Machine-learning estimates, not calculations

crystal  symmetry  system  method  remark  result
ZrO2  P42/nmc  Mo in interstitial configuration with charge +2, tetragonal  surrogate HSE06  -  migration barrier 2.24 eV
wurtzite AlN  -  Mo_Al substitution next to S at a N site  surrogate HSE06  -  binding energy (positive if they attract) (Mo_Al(0) + S_N(+1) → Mo_Al–S_N(+1)) 0.52 eV
orthorhombic Si2N2O  -  Al on Si's site next to Se on O's site  ML-HSE06  shallow levels aren't counted  ε(+3/+1) referenced to the valence band edge 0.46 eV
Si-I  -  Sb on Si's site next to interstitial Li  ML-predicted HSE06  -  binding energy with the Fermi level at mid-gap -0.4 eV
rutile SnO2  -  Be at a site normally held by Sn next to In on the Sn sublattice  surrogate HSE06  shallow levels aren't counted  thermodynamic charge transition level (+1/0) from the valence band 0.68 eV
beta-Si3N4  P63/m  nearest-neighbor pair of a Zr_Si substitution and a Na_Si substitution  estimated HSE06  shallow levels aren't counted  energy of the 0/-1 transition above the valence band top 0.9 eV
Hf0.5Zr0.5O2 in hafnia's polar orthorhombic form, with Hf and Zr in alternate (001) planes  -  complex of Al at a Zr site and Ca in place of one Hf atom  ML-predicted HSE06  -  binding energy of the complex formed via Al_Zr(0) + Ca_Hf(0) → Al_Zr–Ca_Hf(0) 1.17 eV
bixbyite In2O3  -  nearest-neighbor pair of Ca on the In site and Be at an In site  ML-predicted HSE06  -  defect-pair binding energy for Be_In(+1) + Ca_In(-1) → Be_In–Ca_In(0) 1.1 eV
hexagonal GaN  -  Ca at a site normally held by Ga in the first coordination shell of the Nb-on-Ga substitution  ML-predicted HSE06  -  binding energy with pair and constituents neutral 2.93 eV
InP  -  vacancy-assisted Ga on P sites (with V_P) in the +3 charge state, zinc-blende  surrogate HSE06  -  migration barrier 2.13 eV
bixbyite Sc2O3  -  Se_O-Se_O pair  ML-predicted HSE06  shallow levels aren't counted  ε(-1/-2) above the valence band maximum 5.59 eV
molybdenite (MoS2)  P63/mmc  As on Mo's site next to Si on Mo's site  surrogate HSE06  -  reaction energy gain for As_Mo(-1) + Si_Mo(-2) → As_Mo–Si_Mo(-3) -0.57 eV
SiC  F-43m  Zr substituting C and migrating via a C vacancy in charge state +4, 3C  ML-r2SCAN  -  migration barrier 5.41 eV
hexagonal La2O3  -  Ge on La's site next to I on O's site  surrogate HSE06  -  binding energy (positive if they attract) (Ge_La(+1) + I_O(+5) → Ge_La–I_O(+6)) 0.89 eV
monoclinic HfO2  P21/c  nearest-neighbour configuration of interstitial O and Mg occupying one Hf site  ML-HSE06  -  binding energy (positive if they attract) (between neutral defects) 1.41 eV
zinc-blende GaP  -  substitutional O on the P sublattice paired with Y on the Ga site  surrogate HSE06  shallow levels aren't counted  transition level above valence band (+1/0) 1.32 eV
cubic BN  -  Br interstitial, q = +1  ML-r2SCAN  -  migration barrier 2.75 eV
cubic Y2O3  Ia-3  Zr in place of one Y atom beside Mn substituting for Y  ML-predicted HSE06  shallow levels aren't counted  E(-1/-2) − E_VBM 5.52 eV
θ-Al2O3  -  Ga on the Al site paired with substitutional La on the Al sublattice  surrogate HSE06  -  equilibrium binding energy at mid-gap 0.03 eV
diamond-cubic Ge  Fd-3m  Be_i defect next to the Sb_Ge substitutional defect  ML-HSE06  -  pair binding energy for a Fermi level at the valence band's top -0.41 eV
zinc-blende SiGe  F-43m  nearest-neighbour pair of C substituting for Ge and an interstitial Fe atom, an ordered alloy  ML-predicted HSE06  shallow levels aren't counted  transition level above valence band (+1/0) 0.56 eV
diamond  -  0 state of O on interstitial sites  ML-predicted HSE06  -  migration barrier 3.69 eV
α-quartz SiO2  -  single Ga atom replacing O in the first coordination shell of C on the O sublattice  ML-estimated HSE06  shallow levels aren't counted  ε(0/-1) − E_V 4.88 eV
wurtzite ZnO  P63mc  O_i defect paired with the Ba-on-Zn substitution at nearest-neighbour distance  surrogate HSE06  -  binding energy of the complex formed via Ba_Zn(0) + O_i(0) → Ba_Zn–O_i(0) 0.22 eV
quartz-type GeO2  -  Nb on the Ge sublattice directly beside B on the Ge sublattice  ML-HSE06  shallow levels aren't counted  location of ε(+2/+1) above the valence band edge 0.01 eV
zinc-blende GaAs  -  Si_Ga-Ta_Ga pair  surrogate HSE06  -  pair binding energy for a Fermi level at the valence band's top -0.58 eV
MgO  Fm-3m  nearest-neighbour configuration of one Na atom in place of a host Mg atom and an interstitial K atom  ML-predicted HSE06  -  equilibrium binding energy at the conduction band's bottom 0.54 eV
cubic BAs  F-43m  tin atom occupying a boron site next to a missing arsenic atom  surrogate HSE06  shallow levels aren't counted  transition level above valence band (+1/0) 0.51 eV
TiSi2  Fddd  N migration by the vacancy mechanism, C54, on Si's site, paired with a vacancy of Si  ML-r2SCAN  -  migration barrier 1.1 eV
wurtzite BeO  -  interstitial Au, q = +1  ML-predicted r2SCAN  -  migration barrier 0.76 eV
cubic ZnTe  -  single F interstitial immediately neighbouring the O_Te substitutional defect  surrogate HSE06  -  binding energy of the -1 complex 0.42 eV